Machine-learning estimates, not calculations

With ML-estimated r²SCAN+rVV10, we obtain for TiAl₃(001) on top of TaTe₂(201̄) an ideal work of separation of 1.26 J m⁻². With ML-estimated r²SCAN+rVV10, we obtain for PrCd(100) on top of CuMnAs(100) an ideal work of separation of 2.24 J m⁻².